Estimates, from a fitted model

Each compound, then its ML-estimated enthalpy of formation [eV/at.]
NbAl1.2Cu0.8: -0.40
La₂O₂V₂: -1.97
TiSi₄: -0.36
MgAg₂GeSe₄ [I4̄2m]: -0.53
Ta₀.₅₁Sc₀.₄₉Al₃: -0.40
GeO: -1.41
Dy2S: -1.50
KBaF3: -3.67